Neural-network predictions for materials that may not exist (not calculations).

Task: estimate the ML-r2SCAN meta-GGA result for rhombohedral Pt7PdN16 (R-3).
Answer: predicted VBM–CBM gap 0.20 eV

Task: estimate the ML-HSE06 hybrid DFT result for triclinic Cu2Ge2O5 (P-1).
Answer: predicted VBM–CBM gap 1.95 eV

Task: estimate the ML-r2SCAN with HSE06 band edges result for CuTe on top of GaN(0001) (remark: this method failed a lab check).
Answer: Ec − EF at the interface 0.29 eV

Task: estimate the ML-r2SCAN+rVV10 result for cubic FeGeTe2 (Fd-3m).
Answer: compression modulus 59 GPa

Task: estimate the ML-r2SCAN meta-GGA result for tetragonal AuLi3Se3 (P4_2/mnm).
Answer: static dielectric constant κ 9.9

Task: estimate the ML-r2SCAN meta-GGA result for the (001) surface of CaLaGa3OS6 (P21).
Answer: surface formation energy 0.67 J/m2

Task: estimate the ML-r2SCAN meta-GGA result for Pd3B on top of ZnSe(001).
Answer: interfacial energy γ 0.92 J/m2

Task: estimate the ML-r2SCAN on a learned potential's paths result for O hopping between interstitial positions in tetragonal CuCaO2 (P4/mmm) (path: the easiest).
Answer: migration barrier 1.14 eV